Machine-learning estimates, not calculations

α-Al2O3, F-on-O substitution as a nearest neighbour of one Fe atom in place of a host Al atom by ML-predicted HSE06 → binding energy (positive if they attract) (between neutral defects) 4.64 eV
α-quartz SiO2, single Si vacancy with Cd substituting for Si as its nearest neighbour by estimated HSE06 → neutral binding energy 3.35 eV
m-HfO2, Ag on the Hf site paired with W in place of one Hf atom by ML-predicted HSE06 → defect-pair binding energy for Ag_Hf(-3) + W_Hf(+1) → Ag_Hf–W_Hf(-2) 0.96 eV
silicon, complex of Te on the Si site and a Cr interstitial by ML-HSE06 → fixed-charge binding energy for Te_Si(+1) + Cr_i(+1) → Te_Si–Cr_i(+2) 0.17 eV